Surrogate-model predictions for real and hypothetical materials (not calculations).

When LaNi3Ir2 [Cmmm] is calculated with ML-DFT-r2SCAN, the plasma energy ħω_p is 4.1 eV.
When HgUO2(TeO3)2 [C2/m] is calculated with ML-r2SCAN+rVV10, the m_h* is 2.7 m0.
When SrThP2S8 [P42/mbc] is calculated with ML-DFT-r2SCAN, the ε_elec from r2SCAN is 4.9.
When hexagonal AlN(10-10) on orthorhombic Sc2S3(001) is calculated with ML-r2SCAN+rVV10 (remark: this method failed a lab check), the work of interfacial separation is 1.3 J/m^2.
When neutral V_O in SnMo2O7 [Pnna] (O-rich regime) is calculated with ML-r2SCAN+rVV10, the E_f is 3.5 eV.
When Nd3O4 [Fm-3m] is calculated with ML-r2SCAN, quasi-harmonic to first order, the mean linear thermal expansion coefficient at 300 K from r2SCAN is 8 ×10⁻⁶ K⁻¹.
We ran ML-DFT-PBEsol on CaLa2TiH5N5 [P21/c] and found that its enthalpy of formation is -1.0 eV atom⁻¹.
We ran ML-DFT-r2SCAN on the (1 0 0) surface plane of Na3BaMo4O12 [Im-3] and found that its E_surf is 1.2 J/m^2.
When Ni3B on top of 6H-SiC(000-1) is calculated with ML-r2SCAN with HSE06 band edges (remark: this method failed a lab check), the n-type Schottky barrier is 1.1 eV.
We ran ML-r2SCAN+rVV10 with HSE06 band edges on the Sb(0001)/ML MoTe2 contact (remark: this method failed a lab check) and found that its n-type Schottky barrier is 0.4 eV.
When a-B19N12W69 is calculated with ML-DFT-r2SCAN (remark: a learned potential made the glass), the mass density (ρ) is 16.3 g/cm3.
We ran ML-DFT-r2SCAN on MnAl6Si2 [P-62m] and found that its enthalpy of formation is 0.0 eV atom⁻¹.